Machine-learning estimates, not calculations

a film of ThP(100) on Ti(0001) was studied in ML-estimated r2SCAN+rVV10, where its work of separation equals 2.73 J/m². Within ML-estimated r2SCAN+rVV10, P21/c MoO2(10-1) on C2/m Pt3Si(11-1) is found to have a work of separation of 1.99 J/m². Within ML-estimated r2SCAN+rVV10, a film of Ba3SiO5(001) on SiO2(100) [I-42d] is found to have a work of separation of 1.76 J/m². a film of TlInSe2(110) on AgScO2(01-12) was studied in ML-estimated r2SCAN+rVV10, where its work of separation equals 0.75 J/m².